{"compound": "diamond(110)–ScAg interface", "method": "ML-DFT (r2SCAN)", "interfacial energy per unit area (γ_int) [J/m2]": 2.65}
{"compound": "MnTa18Ti8", "space_group": "No. 229", "method": "ML-DFT (r2SCAN)", "ω_p [eV]": 4.83}